Neither calculated nor measured, every value below is a machine-learned model's estimate of what the named method would find. Some random noise has been added.

Within ML-estimated DFT-HSE06, the E_bind for neutral defects (energy cost of separating the pair) for the N_{O}–C_{i} center in cassiterite (tin dioxide) comes to about 2.4 eV.
Evaluating the binding energy of the complex (isolated defects minus complex) for neutral pair from neutral constituents for the V_{Ga}-Zr_{i} associate in cubic GaAs with ML-estimated DFT-HSE06 gives 4.51 eV.
ML-estimated DFT-HSE06 predicts the binding energy (positive if they attract) (between neutral defects) for a Br–Ti defect pair (Br_O–Tiᵢ) in beta-Ga₂O₃ to be -1.9 eV.
At the ML-estimated DFT-HSE06 level, the pairing energy (isolated neutral defects minus neutral pair, positive if bound) for a single rhenium atom replacing Mo paired with phosphorus occupying one S site at nearest-neighbour distance in MoS2 monolayer is 1.7 eV.
Density functional theory with ML-estimated DFT-HSE06 puts the E_bind for neutral defects (energy released on pairing) for zinc at the silicon position paired with niobium in an interstitial position in quartz (SiO2) (P3_221) at 9.7 eV.
The predicted E_bind for neutral pair from neutral constituents (positive if bound) for the vacancy-arsenic pair (Va_O–As_Sn) in tetragonal tin monoxide, using ML-estimated DFT-HSE06, is 0.8 eV.
When the V_{Zn}-Na_{Zn} associate in cubic zinc sulfide is treated with ML-estimated DFT-HSE06, the binding energy Eb (positive = bound) for neutral defects is 0.8 eV.
If you need the complex binding energy (positive means attraction) for neutral pair from neutral constituents for the Ta_i-Sn_In complex in InP, ML-estimated DFT-HSE06 gives 0.05 eV.
Checked the ML-estimated DFT-HSE06 association energy (isolated defects minus complex) for neutral defects for Sb_{In}–Wᵢ in ZB indium phosphide and got 0.53 eV.
The ML-estimated DFT-HSE06 prediction for the binding energy (separated minus paired, all defects neutral) of a defect pair in MoSe2 monolayer with a single palladium adatom next to one tungsten atom adsorbed on the sheet is 2.0 eV.
Modelling a W–Cl defect pair (W_i–Cl_i) in diamond (C) with ML-estimated DFT-HSE06, one finds that the association energy (isolated defects minus complex) for neutral pair from neutral constituents is about 5.4 eV.
The predicted association energy (neutral defects, positive if bound) for Mn on B's site next to interstitial W in h-BN (P63/mmc), using ML-estimated DFT-HSE06, is 1.7 eV.
The ML-estimated DFT-HSE06 neutral-pair binding energy for the 1NN complex of an added tungsten atom on top of the layer with palladium occupying one Mo site in MoSe2 monolayer is about 2.7 eV.
Q: What is the ML-estimated DFT-HSE06 binding energy (neutral pair from neutral constituents, isolated defects minus complex) for interstitial N next to interstitial Pt in hexagonal La2O3 (P-3m1)? A: 3.7 eV.
Property: association energy (neutral defects, energy released on pairing); system: P on C's site next to interstitial C in C (Fd-3m); ML-estimated DFT-HSE06 value: 2.7 eV.
